Machine-learning estimates, not calculations

YPt2(110)/Ti2AlN(0001) junction; estimated r2SCAN+rVV10; separation work: 4.6 J m⁻²
WN(10-10)/ZrAl3(101) junction; estimated r2SCAN+rVV10; separation work: 2.8 J m⁻²
Ag(111)/Hf3AlN(010) junction; estimated r2SCAN+rVV10; separation work: 3.1 J m⁻²
Ti(0001) on Ti-ended Ti5Si3(0001) (Mn5Si3 structure); estimated r2SCAN+rVV10 (remark: this method has passed no lab check, and failed one on pairs that react); ideal work of separation (W_sep): 4 J m⁻²